Surrogate-model predictions for known or invented materials (not simulated directly):

| Crystal | Symmetry | Case | Functional | CBM effective mass [m₀] |
|---|---|---|---|---|
| monoclinic Ba5Ca3Ti2Sb2As6 | P21, monoclinic | - | ML-r²SCAN+rVV10 | 1.84 |
| tetragonal BaZrN2 | P41, tetragonal | - | ML-r2SCAN | 0.62 |
| monoclinic Mg2TeO5 | C2/c, monoclinic | - | ML-r²SCAN+rVV10 | 0.46 |
| rhombohedral SrPbF6 | R-3m, rhombohedral | - | ML-r2SCAN | 0.75 |
| monoclinic C18H8N2 | P21/c, monoclinic | - | ML-r²SCAN+rVV10 | 3.7 |
| triclinic SrYTlH3Cl3 | P-1, triclinic | - | ML-r²SCAN+rVV10 | 1.12 |
| monoclinic Cd3AsI2Br | Pm, monoclinic | carriers: both | ML-HSE06 with spin-orbit coupling where it matters | 0.194 |
| Ag3TeS3Br | R3m | - | ML-r²SCAN+rVV10 | 0.41 |
| monoclinic KNaNb2Se11 | C2/m, monoclinic | - | ML-r²SCAN+rVV10 | 1.35 |
| tetragonal La2CoTi3O10 | I-4m2, tetragonal | - | ML-r²SCAN+U | 0.69 |
| monoclinic Na3Gd2GaS6 | C2/m, monoclinic | - | ML-r2SCAN | 0.56 |
| triclinic C16H15FAg4O | P-1, triclinic | - | ML-r²SCAN+rVV10 | 2.23 |